At the ML-GW (G0W0@r2SCAN) level, Ba6Ra6Sr5CaO27 [P63/m] shows a predicted electronic band gap of 4.69 eV.
At the ML-r2SCAN+rVV10 level, R-3m CuCrO2(11-20) on R-3 Ba2BiSbO6(01-12) (remark: this method failed a lab check) shows an interfacial work of separation of 1.26 J/m^2.
According to ML-DFT (r2SCAN), amorphous HfO₂ with a Mo₃Ag metal gate, interfacial oxygen 4.5 nm⁻² (remark: a learned potential made the glass) has an unrelaxed interfacial separation energy per unit area of 2.61 J/m^2.
According to ML-r2SCAN with HSE06 band edges, aluminum on the carbon site (AlC) in C₂AlN₃ [No. 44] (in the growth limit that most favours this defect) (remark: further charges may be stable) has an E_form (EF at midgap) of 3.17 eV.
According to ML-r2SCAN+rVV10 with HSE06 band edges, 1L BiOBr supported on Au(110) (remark: this method failed a lab check) has an n-type SBH of -0.28 eV.
At the ML-r2SCAN+rVV10 level, Li₂GeSe₂Te [No. 36] shows a hole effective mass mh* of 0.96 m₀.
According to ML-r2SCAN+rVV10, Cs₂Sb₄S₇ [No. 15] has a compression modulus of 19.7 GPa.
At the ML model of a dielectric-dependent hybrid + spin-orbit coupling level, β-Ga2O3/β-Al0.25Ga1.75O3 on β-AlGaO3(001) (remark: this method failed a lab check) shows a conduction band lineup (β-Al₀.₂₅Ga₁.₇₅O₃ measured from β-Ga₂O₃) of 0.21 eV.
According to ML-r2SCAN with HSE06's shift, amorphous Zr₀.₄₉Si₀.₃₈B₀.₁₃Ox (remark: a learned potential made the glass; this method failed a lab check) has a predicted optical band gap (Tauc) of 5.49 eV.
According to ML-r2SCAN+rVV10, the Ni(001)/TaN-terminated Ta₂N(1̄21̄1) interface (remark: this method failed a lab check) has an interfacial work of separation of 4.57 J/m^2.
According to ML-DD-RSH-CAM, substitutional nitrogen on the selenium site (NSe) in ScSb₃Se₆ [No. 14] (remark: further charges may be stable) has an acceptor ionization energy (0/1-) of 0.00 eV.
At the ML-r2SCAN+rVV10 level, Na16Hg3Te8 [R3m] shows a heat of formation of -0.93 eV/atom.
At the ML-r2SCAN+rVV10 level, amorphous Se₀.₅₂S₀.₃₈Si₀.₁ (remark: a learned potential made the glass) shows a formation energy per atom of -0.08 eV/atom.
According to ML-RPBE, MoMg(210) surface [No. 62] has a RPBE adsorption energy of H of -0.59 eV.
According to ML-r2SCAN+rVV10, amorphous aluminum silicon hafnium oxynitride (Al₀.₅Si₀.₄₁Hf₀.₀₉O₀.₉₃N₀.₅₄₆) (remark: a learned potential made the glass) has a density ρ of 3.70 g cm⁻³.
According to ML-r2SCAN with HSE06 band edges, an OsO₂/O-terminated diamond(111) Schottky contact (remark: this method failed a lab check) has an n-type SBH of 3.65 eV.